Q: What does ML-r2SCAN+rVV10 on a learned potential's paths give for interstitial zinc (Zn(i)) diffusion in hexagonal Ni3ZnO4 (P63/m) (ion charge: 2, path: the easiest)?
A: The barrier height for migration is 0.50 eV.

Q: What does ML-r2SCAN on a learned potential's paths give for interstitial indium (In(i)) diffusion in tetragonal GaIn2P3 (I-4m2) (ion charge: 2, path: the easiest)?
A: The barrier height for migration is 0.78 eV.

Task: estimate the ML-r2SCAN on a learned potential's paths result for interstitial gallium (Ga(i)) diffusion in cubic GaCrMn2 (Fm-3m) (path: the easiest).
Answer: barrier height for migration 0.40 eV

Q: What does ML-HSE06 on a learned potential's paths give for Sc migration by the vacancy mechanism in Sc2Si2O7 (P21/c) (charge: 3, path: the easiest)?
A: The barrier height for migration is 1.74 eV.

Task: estimate the ML-HSE06 on a learned potential's paths result for interstitial silver (Ag(i)) diffusion in monoclinic CuAg2SiTe2S2 (C2) (ion charge: 1, path: the easiest).
Answer: barrier height for migration 0.12 eV

Task: estimate the ML-r2SCAN+rVV10 on a learned potential's paths result for interstitial antimony (Sb(i)) diffusion in orthorhombic ZnSr2Sb2 (Ibam) (path: the easiest).
Answer: barrier height for migration 0.47 eV

Q: What does ML-r2SCAN+rVV10 on a learned potential's paths give for As migration by the interstitial mechanism in Ga6GeAs4Se5 (Imm2) (charge: 2, path: the easiest)?
A: The barrier height for migration is 0.58 eV.

Task: estimate the ML-HSE06 on a learned potential's paths result for strontium vacancy (Vac(Sr)) diffusion in double perovskite NbAlSr2O6 (ion charge: 2, path: the easiest).
Answer: barrier height for migration 4.28 eV

Task: estimate the ML-r2SCAN on a learned potential's paths result for oxygen vacancy (Vac(O)) diffusion in orthorhombic Ru3SiO8 (Immm) (path: the easiest).
Answer: barrier height for migration 1.69 eV

Task: estimate the ML-r2SCAN on a learned potential's paths result for beryllium vacancy (Vac(Be)) diffusion in orthorhombic BeLiP (Pnma) (ion charge: 3, path: the easiest).
Answer: barrier height for migration 1.16 eV

Task: estimate the ML-r2SCAN on a learned potential's paths result for interstitial magnesium (Mg(i)) diffusion in tetragonal MgTe5Ga (P4/mmm) (path: the easiest).
Answer: barrier height for migration 0.42 eV

Q: What does ML-HSE06 on a learned potential's paths give for calcium vacancy (Vac(Ca)) diffusion in tetragonal TiCa2O4 (I4/mmm) (ion charge: 2, path: the easiest)?
A: The barrier height for migration is 1.07 eV.

Q: What does ML-r2SCAN on a learned potential's paths give for oxygen vacancy (Vac(O)) diffusion in rhombohedral MgGeO3 (R-3) (ion charge: -2, path: the easiest)?
A: The barrier height for migration is 1.19 eV.

Task: estimate the ML-r2SCAN on a learned potential's paths result for interstitial nitrogen (N(i)) diffusion in cubic In4As3N (P-43m) (path: the easiest).
Answer: barrier height for migration 1.52 eV

Q: What does ML-r2SCAN on a learned potential's paths give for oxygen vacancy (Vac(O)) diffusion in orthorhombic Ga4Nb6Ra3O23 (Pbam) (ion charge: -2, path: the easiest)?
A: The barrier height for migration is 0.91 eV.

Task: estimate the ML-r2SCAN on a learned potential's paths result for Gd migration by the vacancy mechanism in GdVO4 (I41/amd) (charge: 3, path: the easiest).
Answer: barrier height for migration 2.43 eV

Task: estimate the ML-r2SCAN on a learned potential's paths result for oxygen vacancy (Vac(O)) diffusion in monoclinic Mo8Ni2Cr2K4O25 (P21) (ion charge: -2, path: the easiest).
Answer: barrier height for migration 1.02 eV

Task: estimate the ML-r2SCAN+U on a learned potential's paths result for interstitial manganese (Mn(i)) diffusion in monoclinic MnO5P (C2/c) (ion charge: 2, path: the easiest).
Answer: barrier height for migration 1.29 eV

Task: estimate the ML-r2SCAN on a learned potential's paths result for O migration by the vacancy mechanism in HfSiO4 (Cmmm) (charge: -2, path: the easiest).
Answer: barrier height for migration 1.20 eV

Task: estimate the ML-r2SCAN on a learned potential's paths result for boron vacancy (Vac(B)) diffusion in cubic In2Ca6B (Fm-3m) (path: the easiest).
Answer: barrier height for migration 1.71 eV

Task: estimate the ML-r2SCAN on a learned potential's paths result for indium vacancy (Vac(In)) diffusion in cubic In8PN7 (F-43m) (ion charge: 3, path: the easiest).
Answer: barrier height for migration 1.83 eV

Q: What does ML-HSE06 on a learned potential's paths give for interstitial silver (Ag(i)) diffusion in tetragonal AlMg2AgS4 (I-42m) (ion charge: 1, path: the easiest)?
A: The barrier height for migration is 0.21 eV.

Task: estimate the ML-HSE06 on a learned potential's paths result for interstitial fluorine (F(i)) diffusion in monoclinic ThKSe2F (P21/m) (ion charge: -1, path: the easiest).
Answer: barrier height for migration 0.49 eV

Q: What does ML-HSE06 on a learned potential's paths give for gallium vacancy (Vac(Ga)) diffusion in rhombohedral Ga2O3 (R-3c) (ion charge: 3, path: the easiest)?
A: The barrier height for migration is 1.62 eV.

Q: What does ML-r2SCAN on a learned potential's paths give for interstitial nitrogen (N(i)) diffusion in cubic AuFe3N (Pm-3m) (path: the easiest)?
A: The barrier height for migration is 1.38 eV.

Task: estimate the ML-HSE06 on a learned potential's paths result for scandium vacancy (Vac(Sc)) diffusion in rhombohedral Sc3O7As (R3m) (ion charge: 3, path: the easiest).
Answer: barrier height for migration 1.57 eV

Q: What does ML-r2SCAN on a learned potential's paths give for boron vacancy (Vac(B)) diffusion in orthorhombic YB (Cmcm) (path: the easiest)?
A: The barrier height for migration is 1.38 eV.

Q: What does ML-r2SCAN on a learned potential's paths give for interstitial germanium (Ge(i)) diffusion in cubic PtHfGe (F-43m) (path: the easiest)?
A: The barrier height for migration is 1.16 eV.

Q: What does ML-r2SCAN on a learned potential's paths give for Ni migration by the vacancy mechanism in Ni2Ti3O8 (P4332) (charge: 2, path: the easiest)?
A: The barrier height for migration is 1.18 eV.

Task: estimate the ML-HSE06 on a learned potential's paths result for aluminum vacancy (Vac(Al)) diffusion in triclinic Al2Li8S7 (P-1) (ion charge: 2, path: the easiest).
Answer: barrier height for migration 1.07 eV

Task: estimate the ML-r2SCAN on a learned potential's paths result for phosphorus vacancy (Vac(P)) diffusion in triclinic MnCoP2O7 (P1) (ion charge: 2, path: the easiest).
Answer: barrier height for migration 2.04 eV

Task: estimate the ML-HSE06 on a learned potential's paths result for mercury vacancy (Vac(Hg)) diffusion in rhombohedral HgCu2Cd3S5 (R-3c) (ion charge: 2, path: the easiest).
Answer: barrier height for migration 1.00 eV